compound & symmetry & system & method & remark & result \\
\hline
BiScO3 & R3c & - & ML-r²SCAN & - & electronic permittivity by r2SCAN 5.4 \\
triclinic Ga$_2$SiS$_3$ & P$\bar{1}$, no. 2 & (100) face, from the bulk band edges & ML-HSE06 & - & ionization energy 5.5 eV \\
a-La$_{0.5}$Ti$_{0.5}$O$_{1.75}$ & - & - & ML-r2SCAN with HSE06's shift & a learned potential made the glass; this method failed a lab check & predicted Tauc gap 4.5 eV \\
amorphous Te64Si19Ge17 oxide & - & - & ML-r²SCAN & a learned potential made the glass & static dielectric constant 14 \\
cubic Y$_3$Ni$_6$Al$_2$ & Im$\bar{3}$m, no. 229 & - & ML-r²SCAN & - & phonon-limited resistivity at 300 K 68 μΩ cm \\
orthorhombic SrCaGe(100) deposited on rhombohedral RbSmSe$_2$(10$\bar{1}$4) & - & - & ML-r2SCAN+rVV10 with HSE06 band edges & 4f levels left out & valence offset (film less substrate) 2.0 eV \\
monoclinic Rh$_2$Cu$_9$ & P2$_1$/c, no. 14 & neutral vacancy on the Rh sublattice (V$_{Rh}$), Rh-rich & ML-r²SCAN & - & formation energy 1.1 eV \\
orthorhombic Sr$_3$GaN$_3$ & Pnma, no. 62 & vacancy on the N sublattice (V$_{N}$) & ML-DD-RSH-CAM & further charges may be stable & transition level above valence band (+1/0) 2.2 eV \\
tetragonal CdP$_2$ & P4$_3$2$_1$2, no. 96 & H at an interstitial site (H$_{i}$) & an ML model of the study of a defect (r2SCAN, against HSE06's band edges) & further charges may be stable & defect's formation energy in mid-gap, under the growth that favours it 1.6 eV \\
C15H14N2O & P-1 & - & ML-r2SCAN+rVV10 & - & hole mass 9 m_e \\
monoclinic SnGe$_7$P$_{16}$ & No. 10 & Er dopant on a Ge site & ML-r2SCAN with HSE06 band edges & further charges may be stable; 4f levels left out & transition level above valence band (0/-1) 0.3 eV \\
triclinic Mg$_8$Sn$_3$PtSe$_8$O$_8$ & P1, no. 1 & - & ML-r²SCAN & - & hole mass 1.6 m_e \\
monoclinic BiS$_2$ & C2/m, no. 12 & Sn on the Bi site (Sn$_{Bi}$) & an ML model of the study of a defect (r2SCAN+rVV10, against HSE06's band edges) & further charges may be stable & defect's formation energy in mid-gap, under the growth that favours it 0.6 eV \\
Cu6TaVO8 & P-4m2 & - & ML-HSE06 & - & electronic permittivity 4.8 \\
InAsSb (Sb fraction 0.5)/In$_{0.125}$Al$_{0.875}$As$_{0.1875}$Sb$_{0.8125}$ interface on a (001) InP substrate & - & - & ML-HSE06 with spin–orbit coupling & this method failed a lab check & hole barrier from the first layer into the second 0.3 eV \\
Sr2GeO4 & Pnma & (010) surface, from the bulk band edges & ML-r²SCAN & - & ionization energy 5.5 eV \\
Co3P2 & P-4m2 & - & ML-r²SCAN & - & shear modulus 100 GPa \\
Ca & Im-3m & dilute Zn solute & ML-r²SCAN & - & heat of solution from its element 0.2 eV \\
monoclinic AgCd$_2$InSe$_2$S$_2$ & Cm, no. 8 & - & ML-r2SCAN+rVV10 & - & formation energy -0.6 eV/atom \\
Pt alloyed with Tl (T = 550 K) & - & - & ML-r²SCAN & - & free energy of segregation to grain boundaries -0.5 eV \\
monoclinic Ge(TeO$_3$)$_2$ & P2$_1$/c, no. 14 & N on the Te site (N$_{Te}$) & ML-HSE06 & further charges may be stable & transition level above valence band (0/-1) 2.1 eV \\
BaIrGe & P213 & - & ML-r²SCAN & - & phonon-limited resistivity at 300 K 64 μΩ cm \\
Ca(111) on Ti-ended PbTiO3(100) (tetragonal perovskite structure) & - & - & ML-r2SCAN+rVV10 with HSE06 band edges & - & electron barrier 0.2 eV \\
monoclinic Sr$_2$BiAuO$_6$ & C2/m, no. 12 & Sn on the Bi site (Sn$_{Bi}$) & ML-PBE0 & further charges may be stable & transition level above valence band (+1/0) 0.6 eV \\